Properties predicted by machine learning for materials that may not exist (not calculations)

Q: What does ML-r2SCAN + SOC give for PbSiBr6 (C2/m)?
A: The spin-splitting coefficient αCB is 0.0000 eV Å.